Rough figures, taken from calculations and perturbed at random

approximate HSE06 run on monoclinic HfO₂, complex of substitutional Ba on the Hf site and substitutional Sn on the Hf site (Ba_Hf–Sn_Hf) (remark: some electrons of Ba_Hf–Sn_Hf(-4) may be the host's own; the host may rearrange around Ba_Hf–Sn_Hf(-4)) finished: binding energy (positive if they attract) (Fermi level at the conduction band's bottom) = -0.68 eV